Surrogate-model predictions

compound	space group	case	theory	remark	result
w-AlN	-	defect pair of Fe substituting for Al and a C interstitial defect	ML-estimated DFT-HSE06	-	association energy (positive if bound) for Fermi level at the valence band maximum -0.31 eV
zinc-blende BAs	-	defect pair of La substituting for B and a F interstitial defect	estimated DFT-HSE06	-	association energy (positive if bound) for neutral pair from neutral constituents 0.85 eV
monoclinic ZrO2	P21/c	defect pair of As substituting for Zr and Te substituting for O	surrogate DFT-HSE06	shallow levels aren't counted	(+/−) transition level above the valence band 3.34 eV
zinc-blende GaAs	F-43m	defect pair of Ti substituting for Ga and a Cl interstitial defect	surrogate DFT-HSE06	shallow levels aren't counted	(2+/+) double donor level above the valence band 0.26 eV
GaP	F-43m	S migration by the interstitial mechanism, zinc-blende, charge +1	surrogate DFT-r2SCAN	-	migration barrier 1.2 eV
ZB InP	-	defect pair of O substituting for P and Ti substituting for In	ML-DFT-HSE06	shallow levels aren't counted	(+/0) donor level above the valence band 0.95 eV
bixbyite In2O3	-	diffusion of In-site Cu via In vacancies, 4- charge state	ML-DFT-r2SCAN	-	migration barrier 1.85 eV
rhombohedral TaLiO3	-	Fe_{i} diffusion, neutral charge state	surrogate DFT-r2SCAN	-	migration barrier 0.87 eV